# Properties predicted by machine learning for possibly hypothetical materials (not first-principles results)

crystal  theory  remark  electron Schottky barrier [eV]
Pd$_{2}$Ga/AlN(10$\bar{1}$0) stack  ML-r2SCAN with HSE06 band edges  this method failed a lab check  3.08
RhGa on AlGaN2(10-10)  ML-r2SCAN with HSE06 band edges  this method failed a lab check  1.97
ScPd$_{3}$/O-terminated diamond(001) stack  ML-r2SCAN with HSE06 band edges  this method failed a lab check  3.59
WIr3 on CdSe(000-1)  ML-r2SCAN with HSE06 band edges  this method failed a lab check  0.24